formula	space group	functional	remark	result
Mg0.1875Zn0.8125Se/Ga0.1875Al0.8125P grown on InP(001)	-	ML-HSE06+SOC	this method failed a lab check	valence band lineup (Zn0.8125Mg0.1875Se measured from Al0.8125Ga0.1875P) -0.44 eV
MgRh2As	Fm-3m, no. 225	ML-r²SCAN+rVV10	-	E_f -0.44 eV atom⁻¹